Machine-learning estimates, not calculations

With estimated r2SCAN+rVV10, we obtain for a Cmcm Ca3VN3(100)/P4_2/nmc HfO2(001) stack a work of separation W_sep of 1.49 J/m². With estimated r2SCAN+rVV10, we obtain for a R-3m B(10-11)/6H SiC(10-10) stack a work of separation W_sep of 3.59 J/m². With estimated r2SCAN+rVV10, we obtain for a P6_3/mmc Ti2InN(0001)/P-3m1 Ti2O(01-11) stack a work of separation W_sep of 3.89 J/m². With estimated r2SCAN+rVV10, we obtain for a P6_3/mmc Mg(10-11)/Cc Cu2SiS3(010) stack (remark: this method failed a lab check: work of separation) a work of separation W_sep of 1.27 J/m². With estimated r2SCAN+rVV10, we obtain for a P2_13 RhSi(100)/I4/mmm In(001) stack a work of separation W_sep of 1.8 J/m². Calculations on Fm-3m DyH2(110) on P-3m1 Cs2PtC2(10-10) with estimated r2SCAN+rVV10 (remark: this method failed a lab check: work of separation) yield a work of separation W_sep of 0.51 J/m². With estimated r2SCAN+rVV10, we obtain for a P6_3/mmc Ti(0001)/I-42m Cu2CdSiTe4(001) stack (remark: this method failed a lab check: work of separation) a work of separation W_sep of 2.48 J/m². Calculations on the Ni(001)/PbWO4(101) interface with estimated r2SCAN+rVV10 (remark: this method failed a lab check: a work of adhesion's change between two substrates) yield a work of separation W_sep of 1.02 J/m².